Approximate values from a learned model for known or invented materials (not first-principles results)

Calculations on Ga$_2$Se$_5$ in I4/m with ML-r²SCAN+rVV10 yield a mean linear CTE at 300 K of 13 ppm/°C.
Calculations on Tl$_2$Sn$_2$O$_7$ in Fd$\bar{3}$m (at 300 K) with ML-r²SCAN yield a κ$_{lat}$ without phonon-isotope scattering of 2.9 W/mK.